Neural-network predictions for materials that may not exist (not simulated directly)

Crystal & Space group & Theory & Result \\
\hline
Am1 F48 Ga8 La7 & C2/m & ML-r²SCAN & electronic permittivity by r2SCAN 2.29 \\
(110) Cd1 Na1 O6 Sb1 Zr1 surface & F$\bar{4}$3m & ML-r²SCAN & ionization energy 6.55 eV \\